Estimates, from a fitted model

Columns: ML-estimated band gap [eV]; ML-estimated bulk modulus K [gigapascals]; ML-estimated average atomic volume [Å³]; ML-estimated formation enthalpy [eV per atom]; ML-estimated highest zone-center phonon frequency [cm⁻¹]
EuB₃.₇Sc₀.₃O₇: 3.6 102 10.43 -3.0 1453
P₀.₉As₀.₁: 0.39 27.4 19.95 -0.04 490
Zn0.1Mn2.9O4: 2.2 168 10.80 -2.0 663
Ba₂Nb₂O₇: 3.8 94 14.53 -3.2 857
BaBi₂P₂O₉: 3.8 65 14.19 -2.3 1058
FeCoO₃: 1.5 223 9.50 -1.5 646
Rb₃Nd₃Er₄Ge₃S₁₈: 2.7 44.3 24.2 -1.7 424
Ce₀.₉₇Ge₀.₀₃O₂: 3.2 207 13.27 -3.8 499
K₂MnPbSe₄: 1.2 22.9 29.1 -0.9 251
Ta₂Zn₃S₈: 1.7 35.7 21.2 -1.0 437
ZrTl₄Te₄: 0.9 21.2 32.8 -0.54 182
PbBiNO₂: 1.2 83 15.67 -0.72 677
Be2.92Cd0.08Sb2: 0.64 66 17.62 -0.03 521
Sn₀.₉₆P₀.₀₄Se: 0.9 33.7 26.8 -0.42 207
Ru0.92Co0.08S1.92: 1.2 183 14.71 -0.67 455
RbSrDySe₃: 3.1 36.8 30.5 -2.1 187